Estimated by a model fitted to DFT

{"compound": "Ta2AlC (0001)/Sn (101)", "method": "ML-predicted r2SCAN+rVV10", "work of separation (WoS) [J m-2]": 3.38}
{"compound": "Sc2Se3 (001)/cubic LaAlO3 (110)", "method": "ML-predicted r2SCAN+rVV10", "work of separation (WoS) [J m-2]": 1.4}
{"compound": "Im-3m Li(110) on Cmc21 Y3GaO6(110)", "method": "ML-predicted r2SCAN+rVV10", "remark": "this method failed a lab check: work of separation", "work of separation (WoS) [J m-2]": 1.25}
{"compound": "MoP2 (010)/GaS (0001)", "method": "ML-predicted r2SCAN+rVV10", "remark": "this method failed a lab check: work of separation", "work of separation (WoS) [J m-2]": 0.23}
{"compound": "LiZn (100)/OsSb2 (101)", "method": "ML-predicted r2SCAN+rVV10", "remark": "this method failed a lab check: work of separation", "work of separation (WoS) [J m-2]": 2.04}
{"compound": "Cu (110)/TaC (100)", "method": "ML-predicted r2SCAN+rVV10", "work of separation (WoS) [J m-2]": 2.25}
{"compound": "Nb (110)/BeTe (111)A", "method": "ML-predicted r2SCAN+rVV10", "remark": "this method failed a lab check: work of separation", "work of separation (WoS) [J m-2]": 2.1}
{"compound": "CrB4 (001)/Mn2Au (110)", "method": "ML-predicted r2SCAN+rVV10", "work of separation (WoS) [J m-2]": 3.45}
{"compound": "Sn-terminated Ti2SnC (0001)–TiAl (101) interface", "method": "ML-predicted r2SCAN+rVV10", "remark": "this method has passed no lab check, and failed one on pairs that react", "interfacial cleavage energy [J m-2]": 2.8}
{"compound": "MnPt (101)/ilmenite-type CaSnO3 (01-12)", "method": "ML-predicted r2SCAN+rVV10", "remark": "this method failed a lab check: work of separation", "work of separation (WoS) [J m-2]": 1.53}
{"compound": "LaS (100)/Hf2Ge (211)", "method": "ML-predicted r2SCAN+rVV10", "work of separation (WoS) [J m-2]": 1.53}
{"compound": "TiSe (10-10)/Li (110)", "method": "ML-predicted r2SCAN+rVV10", "work of separation (WoS) [J m-2]": 1.23}
{"compound": "Pm-3m Ti3AlN(110) on Fd-3m Ge(110)", "method": "ML-predicted r2SCAN+rVV10", "remark": "this method failed a lab check: work of separation", "work of separation (WoS) [J m-2]": 4.33}
{"compound": "Fd-3m ZnGa2O4(100) on Fm-3m LiI(110)", "method": "ML-predicted r2SCAN+rVV10", "work of separation (WoS) [J m-2]": 0.98}
{"compound": "Fm-3m Cs2GeF6(110) on P63/mmc GaS(0001)", "method": "ML-predicted r2SCAN+rVV10", "work of separation (WoS) [J m-2]": 0.17}
{"compound": "P63/mmc TaS2(0001) on P41212 TeO2(101)", "method": "ML-predicted r2SCAN+rVV10", "remark": "this method failed a lab check: work of separation", "work of separation (WoS) [J m-2]": 0.27}